{"compound": "H₁₈C₁₉N₄", "space_group": "Fd-3m, #227", "method": "ML-r2SCAN and r2SCAN+rVV10", "electronic contribution to the dielectric constant": 2.8}
{"compound": "LaLiN₈V₄", "space_group": "P-31m, #162", "method": "ML-r²SCAN", "electronic contribution to the dielectric constant": 9}